CaYPt$_{2}$Ga$_{2}$ (space group P$\bar{3}$m1) by ML-r²SCAN → resistivity times mean free path along worst axis 17.1 ×10⁻¹⁶ Ω m²
KEuV$_{4}$O$_{12}$ (space group P2$_{1}$) by ML-r2SCAN shifted to the HSE06 gap → refractive index at long wavelengths 1.92
N$_{4}$RuAs$_{5}$ (space group I4/mmm) by ML-r²SCAN → plasmonic quality −ε1/ε2 at 633 nm 0.11
Sr$_{3}$Nb$_{6}$Pt$_{4}$O$_{26}$ (space group P$\bar{6}$2m) by ML-r²SCAN → largest harvesting figure 3.51 GPa
K$_{5}$Sb$_{2}$As$_{3}$F$_{30}$ (space group P2/m), 300 K by ML-r²SCAN → tunnelling percent of conductivity 55.8
Sr8MnAl32Rh7 (space group P-3m1) by ML-r²SCAN → elastic constant (C33) 142 GPa
BaCaAu$_{2}$P$_{2}$ (space group P$\bar{3}$m1) by ML-r²SCAN → absorption of a small sphere in water (700 to 1350 nm) 3.11 μm²/μm³
GaAlS3 (space group Cmc21) by ML-r2SCAN+rVV10 → highest longitudinal phonon frequency at gamma 475 cm-1